Predictions of a model fitted to DFT for real and hypothetical materials (not calculations):

With ML-DFT-r2SCAN, we obtain for In7AlAs8 in Cm an average linear thermal expansion coefficient at 300 K of 5.4 ×10⁻⁶ K⁻¹.

Calculations on hexagonal Zn3Ti2Ga in P6222, hexagonal with ML-DFT-r2SCAN yield a bulk modulus K of 117 GPa.

With ML-DFT-r2SCAN, we obtain for Al with Ta in solid solution (500 K) a grain boundary segregation free energy of -0.32 eV.

With ML-r²SCAN with HSE06's shift, we obtain for glassy Si0.69Y0.19B0.12O1.342N0.335 (remark: a learned potential made the glass; this method failed a lab check) an estimated E_g (Tauc) of 5.40 eV.